Machine-learning estimates, not calculations

ML-predicted HSE06 run on β-Ga2O3 (space group C2/m), In–Li complex (In(Ga)–Li(Ga)) finished: pair binding energy (In(Ga)× + Li(Ga)′ → (In(Ga)-Li(Ga))′, energy released on pairing) = 0.06 eV